Rough figures, taken from calculations and perturbed at random

With approximate HSE06, we obtain for a complex of a single Si atom replacing Hf and B occupying one Si site at nearest-neighbour separation in hafnon, HfSiO4 (remark: the host may rearrange around B_Si–Si_Hf(+2)) a transition level above valence band (+2/0) of 0.48 eV.
With approximate HSE06, we obtain for the P_S-Ti_Mo pair in bulk 2H-MoS2 a binding energy (positive if they attract) (P_S(-1) + Ti_Mo(-1) → P_S–Ti_Mo(-2)) of -0.2 eV.
Calculations on a complex of Zr in place of one La atom and a vacancy on the La site in hexagonal La2O3 with approximate HSE06 (remark: the host may rearrange around Zr_La–v_La(0)) yield a ε(0/-2) referenced to the valence band edge of 1.12 eV.
With approximate HSE06, we obtain for a H atom at an interstitial site beside a H atom at an interstitial site in alpha-quartz SiO2 (space group P3221) an energy gain upon H_i(-1) + H_i(+1) → H_i–H_i(0) of 3.54 eV.
With approximate HSE06, we obtain for interstitial C and the Zn_Si substitutional defect side by side in diamond cubic Si (remark: Zn_Si–C_i(0) can rearrange into a lower defect; Zn_Si–C_i(0) has rearranged away from the named sites; the host may rearrange around Zn_Si–C_i(0); Zn_Si–C_i can rearrange into a lower defect) an energy released by the reaction Zn_Si(-1) + C_i(+1) → Zn_Si–C_i(0) of 1.69 eV.
Calculations on the first-neighbour pair formed by a single Y atom replacing Zr and N occupying one O site in zircon, ZrSiO4 with approximate HSE06 yield a neutral binding energy of 1.76 eV.
Calculations on Mg_Ga–V_Ga pair [-4] in GaAs (space group F-43m) (zinc-blende) with approximate r2SCAN (remark: The guest and the vacancy have formal charges of one sign, so they may repel, and be kept together only by the definition; In r2SCAN a form with the empty site further from the guest, or the host further rearranged, lies up to 0.2 eV below the lowest compact form; The r2SCAN search in 216 sites also met a path whose top is at only about 1.8 eV) yield a rate-limiting migration barrier (in all three dimensions) of 1.78 eV.
With approximate HSE06, we obtain for the Li_Ga substitutional defect in the first coordination shell of a single Li atom replacing Ga in wurtzite GaN (space group P63mc) (remark: Li_Ga–Li_Ga(-4) may not be converged) a binding energy (attraction positive) for Li_Ga(-2) + Li_Ga(-2) → Li_Ga–Li_Ga(-4) of -1.95 eV.
Calculations on the first-neighbour pair formed by Al on the Si sublattice and Al on the Si sublattice in orthorhombic Si2N2O with approximate HSE06 yield a binding energy (positive if they attract) (Al_Si(0) + Al_Si(0) → Al_Si–Al_Si(0)) of 0.25 eV.
With approximate HSE06, we obtain for B on C's site next to Sc on Si's site in 4H-SiC (remark: B_C–Sc_Si can rearrange into a lower defect) an equilibrium binding energy at mid-gap of -0.7 eV.
Calculations on the Al_B-B_N complex in h-BN (space group P63/mmc) with approximate HSE06 (remark: Al_B–B_N(+3) may not be converged; B_N(+1) may not be converged) yield a binding energy (positive if they attract) (Al_B(0) + B_N(+1) + 2 h⁺ → Al_B–B_N(+3)) of 3.76 eV.
Calculations on the first-neighbour pair formed by one Cl atom in place of a host O atom and Sr on the Zr sublattice in monoclinic ZrO2 with approximate HSE06 yield a binding energy with the Fermi level at mid-gap of 0.95 eV.